Estimated by a model fitted to DFT

{"compound": "monoclinic hafnium(IV) oxide", "system": "N_{O}–Naᵢ center", "method": "ML-estimated hybrid DFT (HSE06)", "binding energy E_b ((N_{O}–Naᵢ)[2-] from N_{O}[1-] + Naᵢ[1-], positive = bound) [eV]": 0.03}
{"compound": "Si (elemental silicon)", "system": "Co_{Si}–Niᵢ center", "method": "ML-predicted hybrid DFT (HSE06)", "binding energy E_b ((Co_{Si}–Niᵢ)[0] from Co_{Si}[0] + Niᵢ[0], positive = bound) [eV]": 0.36}
{"compound": "theta-aluminum(III) oxide", "system": "Cl_{O}–Na_{Al} center", "method": "ML-hybrid DFT (HSE06)", "remark": "shallow levels aren't counted", "E(0/1-) - E_VBM [eV]": 1.24}
{"compound": "GaN (gallium mononitride)", "system": "Hf_{Ga}–Y_{Ga} center", "method": "ML-predicted hybrid DFT (HSE06)", "binding energy E_b (Fermi energy at the valence band edge, positive = bound) [eV]": 0.07}
{"compound": "monoclinic zirconium(IV) oxide", "space_group": "P2₁/c, monoclinic", "system": "Al_{Zr}–P_{O} center", "method": "surrogate hybrid DFT (HSE06)", "binding energy E_b ((Al_{Zr}–P_{O})[4+] from Al_{Zr}[1-] + P_{O}[5+], positive = bound) [eV]": 3.46}
{"compound": "cuprite red copper oxide", "space_group": "Pn-3m, cubic", "system": "interstitial Sb (Sbᵢ) diffusion, q = +1", "method": "surrogate hybrid DFT (HSE06)", "migration barrier [eV]": 0.51}
{"compound": "AlN (aluminium nitride)", "system": "Ga_{Al}–Clᵢ center", "method": "ML-hybrid DFT (HSE06)", "binding energy E_b ((Ga_{Al}–Clᵢ)[0] from Ga_{Al}[0] + Clᵢ[0], positive = bound) [eV]": 0.15}
{"compound": "beta-gallium sesquioxide", "system": "C_{O}–V_{Ga} center", "method": "estimated hybrid DFT (HSE06)", "binding energy E_b ((C_{O}–V_{Ga})[3-] from C_{O}[0] + V_{Ga}[3-], positive = bound) [eV]": 0.29}
{"compound": "ordered Hf₀.₅Zr₀.₅O₂", "space_group": "Pc, monoclinic", "system": "Ba_{Zr}–N_{O} center, ordered alloy", "method": "surrogate hybrid DFT (HSE06)", "binding energy E_b ((Ba_{Zr}–N_{O})[3-] from Ba_{Zr}[2-] + N_{O}[1-], positive = bound) [eV]": -0.66}
{"compound": "4H-carborundum", "space_group": "P6₃mc, hexagonal", "system": "V_{Si}–Liᵢ center", "method": "estimated hybrid DFT (HSE06)", "remark": "shallow levels aren't counted", "E(1-/2-) - E_VBM [eV]": 2.04}
{"compound": "A-type lanthanum sesquioxide", "system": "Ge_{La}–Coᵢ center", "method": "ML-predicted hybrid DFT (HSE06)", "binding energy E_b ((Ge_{La}–Coᵢ)[0] from Ge_{La}[1-] + Coᵢ[1+], positive = bound) [eV]": 0.95}
{"compound": "zinc blende ZnS", "system": "Sn_{Zn}–Sn_{Zn} center", "method": "ML-estimated hybrid DFT (HSE06)", "remark": "shallow levels aren't counted", "E(0/2-) - E_VBM [eV]": 3.29}
{"compound": "alpha-quartz SiO2", "space_group": "P3221", "system": "As on Si's site next to Ca on Si's site", "method": "surrogate hybrid DFT (HSE06)", "remark": "shallow levels aren't counted", "E(0/1-) - E_VBM [eV]": 2.26}
{"compound": "bixbyite yttrium sesquioxide", "space_group": "Ia-3, cubic", "system": "migration of the Si_{O}–V_{O} pair, q = -2", "method": "estimated DFT (r2SCAN)", "migration barrier [eV]": 3.07}
{"compound": "ZnO (zinc monoxide)", "system": "Zn_{O}–Cuᵢ center", "method": "surrogate hybrid DFT (HSE06)", "remark": "shallow levels aren't counted", "E(5+/3+) - E_VBM [eV]": 0.52}
{"compound": "GaAs (gallium monoarsenide)", "system": "Cl_{As}–Liᵢ center", "method": "estimated hybrid DFT (HSE06)", "binding energy E_b (neutral pair from neutral constituents, positive = bound) [eV]": 0.28}
{"compound": "InGaZnO4", "space_group": "P2/m", "system": "Ti on Ga's site next to interstitial Fe, an ordered alloy", "method": "ML-estimated hybrid DFT (HSE06)", "binding energy E_b (Fermi energy at the conduction band edge, positive = bound) [eV]": 0.15}